Estimates for ideal, clean interfaces

Pm-3m MgPd(100) on F-43m NiMnSb(110) | estimated r²SCAN+rVV10 | work of separation per unit area: 2.61 J/m2
tetragonal Ni2B (101)/tetragonal Mo2N (100) | estimated r²SCAN+rVV10 | work of separation per unit area: 3.8 J/m2
hexagonal Pm (0001)/rhombohedral Bi3Se4 (0001) | estimated r²SCAN+rVV10 | work of separation per unit area: 2.53 J/m2
tetragonal BaO2 (001)/orthorhombic ZnAs (001) | estimated r²SCAN+rVV10 | work of separation per unit area: 0.44 J/m2
cubic TiTc (100)/hexagonal Mo2GaC (0001) | estimated r²SCAN+rVV10 | work of separation per unit area: 5.67 J/m2
cubic RuAl (110)/hexagonal TaGe2 (10-10) | estimated r²SCAN+rVV10 | work of separation per unit area: 3.46 J/m2
Pmn21 WTe2(001) on Fm-3m HfO2(111) | estimated r²SCAN+rVV10 (remark: this method failed a lab check: work of separation) | work of separation per unit area: 0.43 J/m2
cubic Ir (111)/trigonal AgScSe2 (0001) | estimated r²SCAN+rVV10 (remark: this method failed a lab check: work of separation) | work of separation per unit area: 1.53 J/m2
F-43m AlP(110) on Cmce BaB2Se6(001) | estimated r²SCAN+rVV10 | work of separation per unit area: 0.32 J/m2
trigonal MgAl2C2 (0001)/cubic Li2O (111) | estimated r²SCAN+rVV10 | work of separation per unit area: 1.82 J/m2
cubic Au (111)/cubic Pt (110) | estimated r²SCAN+rVV10 | work of separation per unit area: 2.94 J/m2
tetragonal Mo5Ge3 (110)/cubic Cr3Si (100) | estimated r²SCAN+rVV10 | work of separation per unit area: 3.96 J/m2